These calculated values have been blurred a little, so none is exact

| formula | space group | case | functional | remark | result |
|---|---|---|---|---|---|
| hexagonal La2O3 | P-3m1 | Hf on La's site next to Sr on La's site | approximate HSE | - | charge-state transition level (-/2-) referenced to the VBM 4.61 eV |
| HfO2 | Pca21 | Al on Hf's site next to Ta on Hf's site | approximate HSE | - | E_bind (Al_Hf⁰ + Ta_Hf⁺ ⇌ (Al_Hf–Ta_Hf)⁺, positive = bound) 0.31 eV |
| 2H-MoS2 | P63/mmc | C on S's site next to W on Mo's site | approximate HSE | - | E_bind (C_S⁰ + W_Mo⁰ ⇌ (C_S–W_Mo)⁰, positive = bound) -0.17 eV |
| zinc-blende GaAs | F-43m | B on Ga's site next to a vacancy of Ga | approximate HSE | B_Ga–v_Ga can rearrange into a lower defect; v_Ga can rearrange into a lower defect | E_bind (EF at the VBM, positive = bound) -0.17 eV |